Predictions of a model fitted to DFT for materials that may not exist (not simulated directly)

TeS₅ (C2, no. 5) by ML-r²SCAN+rVV10 -> lattice vibrational free energy at 1000 K -381 meV atom⁻¹
Ta₃SeBr₇ (Pnma, no. 62) by ML-r²SCAN+rVV10 -> lattice vibrational free energy at 1000 K -433 meV atom⁻¹
Rb₂La₂BeZn₄H₁₈ (I4₁/a, no. 88) by ML-DFT-r2SCAN -> lattice vibrational free energy at 1000 K -94 meV atom⁻¹
FBr (P4₂/ncm, no. 138) by ML-r²SCAN+rVV10 -> lattice vibrational free energy at 1000 K -430 meV atom⁻¹